Properties predicted by machine learning for materials that may not exist:

Q: What does ML-r2SCAN with HSE06 band edges give for K substituting for Ba in ordered Ba0.5Sr0.5AgTeF (space group P4mm) (remark: further charges may be stable)?
A: The transition level above valence band (0/-1) is 0.05 eV.